Estimates, from a fitted model

Columns: ML-estimated Debye temperature [K]; ML-estimated energy of formation [eV/atom]
SrInAu2 | 169 -0.60
Tm0.1Ti0.9 | 356 -0.04
ZrPd2Si | 245 -0.90
CaCo3 | 311 -0.04
Sc0.5Mg0.5Os2 | 294 -0.17
Ba0.92Co4Sn0.2Sb11.8 | 287 -0.24
Au0.2Pd0.8Te2 | 205 -0.26
BaCo3NiB | 299 -0.13